Approximate values from a learned model for real and hypothetical materials (not simulated directly)

ML-r2SCAN meta-GGA run on GaZn/a-ZrO₂ interface (remark: a learned potential made the glass) finished: unrelaxed work of adhesion = 0.86 J m-2